Surrogate-model predictions

Crystal, Space group, System, Functional, Remark, Result
monoclinic hafnium oxide, -, K_i-Li_i complex, ML-predicted hybrid DFT (HSE06), shallow levels aren't counted, transition level above valence band (+2/0) 5.07 eV
wurtzite beryllium oxide, P63mc, Ga_Be-N_O complex, surrogate hybrid DFT (HSE06), shallow levels aren't counted, transition level above valence band (+1/0) 1.43 eV
rutile germanium dioxide, -, "diffusion of interstitial Br, charge state +1", surrogate DFT (r2SCAN), -, migration barrier 0.62 eV
wurtzite gallium nitride, P63mc, Ga_N-Re_Ga complex, ML-estimated hybrid DFT (HSE06), shallow levels aren't counted, transition level above valence band (0/-1) 2.8 eV
sinoite (disilicon dinitride oxide), -, B_Si-Ca_Si complex, ML-hybrid DFT (HSE06), shallow levels aren't counted, transition level below conduction band (0/-1) 5.04 eV
IGZO, P2/m, "Ti_Zn-V_Ga complex, ordered alloy", ML-estimated hybrid DFT (HSE06), shallow levels aren't counted, transition level above valence band (+2/0) 0.91 eV
wurtzite AlN, P63mc, Be on Al's site next to interstitial Cr, surrogate hybrid DFT (HSE06), -, binding energy (positive if they attract) (between neutral defects) 4.26 eV
hexagonal lanthanum oxide, -, Hf_La-Mg_La complex, surrogate hybrid DFT (HSE06), shallow levels aren't counted, transition level above valence band (0/-2) 4.96 eV
monoclinic zirconia, -, H at an interstitial site paired with vanadium at an interstitial site, ML-predicted hybrid DFT (HSE06), shallow levels aren't counted, transition level above valence band (+2/+1) 3.51 eV
calcium fluoride, Fm-3m, Cu_Ca-V_F complex, ML-hybrid DFT (HSE06), -, binding energy (positive if they attract) (Cu_Ca(-1) + v_F(0) → Cu_Ca–v_F(-1)) 0.97 eV
zinc-blende indium phosphide, -, Ca_In-Sn_In complex, estimated hybrid DFT (HSE06), -, binding energy (positive if they attract) (Ca_In(-1) + Sn_In(+1) → Ca_In–Sn_In(0)) 0.3 eV
hafnon (hafnium silicate), -, Fe_Hf-Ga_O complex, surrogate hybrid DFT (HSE06), -, binding energy (positive if they attract) (between neutral defects) 4.04 eV
cubic aluminum arsenide, -, Sc_Al-V_As complex, estimated hybrid DFT (HSE06), -, binding energy (positive if they attract) (Sc_Al(0) + v_As(-1) + e⁻ → Sc_Al–v_As(-2)) 0.86 eV
rhombohedral LaAlO3, R-3c, Ba on Al's site next to Si on Al's site, surrogate hybrid DFT (HSE06), -, binding energy (positive if they attract) (Ba_Al(+1) + Si_Al(+1) → Ba_Al–Si_Al(+2)) 0.3 eV
HZO, Pc, "Fe_Zr-In_Hf complex, ordered alloy", ML-predicted hybrid DFT (HSE06), -, binding energy (positive if they attract) (Fe_Zr(0) + In_Hf(-1) → Fe_Zr–In_Hf(-1)) 0.15 eV
4H-silicon carbide, -, Sb_C-K_i complex, ML-hybrid DFT (HSE06), -, binding energy (positive if they attract) (Sb_C(+1) + K_i(+1) → Sb_C–K_i(+2)) -0.25 eV
cubic yttrium oxide, -, Ga_Y-La_Y complex, ML-hybrid DFT (HSE06), -, binding energy (positive if they attract) (Ga_Y(0) + La_Y(0) → Ga_Y–La_Y(0)) 0.25 eV
2H-tungsten disulfide, -, As_W-V_W complex, surrogate hybrid DFT (HSE06), shallow levels aren't counted, transition level below conduction band (-1/-2) 0.75 eV
α-Al2O3, R-3c, Al on O's site next to Ca on Al's site, surrogate hybrid DFT (HSE06), -, binding energy (positive if they attract) (between neutral defects) 4.84 eV
alpha-quartz silica, -, Ge_Si-N_i complex, ML-estimated hybrid DFT (HSE06), shallow levels aren't counted, transition level above valence band (0/-1) 3.74 eV
cubic diamond (carbon), -, F_i-F_i complex, surrogate hybrid DFT (HSE06), -, binding energy (positive if they attract) (F_i(-1) + F_i(-1) → F_i–F_i(-2)) -0.9 eV
beta-silicon nitride, -, Ca_Si-Lu_Si complex, ML-hybrid DFT (HSE06), shallow levels aren't counted, transition level above valence band (-2/-3) 2.7 eV
antiferrodistortive strontium titanate, -, Fe_Ti-Na_Ti complex, ML-hybrid DFT (HSE06), -, binding energy (positive if they attract) (Fe_Ti(+1) + Na_Ti(-1) → Fe_Ti–Na_Ti(0)) 0.29 eV
2H-molybdenum disulfide, P63/mmc, Y_Mo-Zn_Mo complex, estimated hybrid DFT (HSE06), shallow levels aren't counted, transition level above valence band (-2/-3) 1.3 eV
rutile tin dioxide, -, Mg_Sn-Ta_Sn complex, surrogate hybrid DFT (HSE06), shallow levels aren't counted, transition level above valence band (0/-1) 0.84 eV
diamond-cubic Ge, Fd-3m, In on Ge's site next to interstitial Ni, surrogate hybrid DFT (HSE06), -, binding energy (positive if they attract) (In_Ge(-1) + Ni_i(0) → In_Ge–Ni_i(-1)) 0.08 eV
zinc-blende CdTe, F-43m, Ag on Cd's site next to P on Te's site, ML-estimated hybrid DFT (HSE06), -, binding energy (positive if they attract) (Ag_Cd(-1) + P_Te(+1) → Ag_Cd–P_Te(0)) 0.58 eV
diamond cubic Si, Fd-3m, interstitial Fe next to interstitial H, ML-estimated hybrid DFT (HSE06), -, binding energy (positive if they attract) (Fermi level at the conduction band's bottom) 1.11 eV
zinc-blende ZnS, F-43m, Re_Zn-Na_i complex, ML-predicted hybrid DFT (HSE06), -, binding energy (positive if they attract) (Fermi level at the conduction band's bottom) 0.72 eV
rutile (titanium dioxide), -, Zn_Ti-V_O complex, estimated hybrid DFT (HSE06), -, binding energy (positive if they attract) (between neutral defects) 5.53 eV
wurtzite zinc oxide, -, Mg_Zn-N_O complex, estimated hybrid DFT (HSE06), shallow levels aren't counted, transition level above valence band (0/-1) 1.56 eV
cubic Sc2O3, Ia-3, Cu on Sc's site next to Ge on Sc's site, ML-estimated hybrid DFT (HSE06), -, binding energy (positive if they attract) (Cu_Sc(+1) + Ge_Sc(+1) → Cu_Sc–Ge_Sc(+2)) 0.3 eV